Crystal, Symmetry, Case, Method, Remark, (1+/0) donor level above the valence band [eV]
S20H14O2, P-1, S vacancy, ML-DD-RSH-CAM, further charges may be stable, 0.7